Values estimated by a neural network (not calculations):

[ML-r2SCAN+U] CaCoF6Pd [P-31c]: m_e* in the ab plane = 19 m_e
[ML-r2SCAN] YZr3P3N2O19 [C2221]: Poisson ratio = 0.33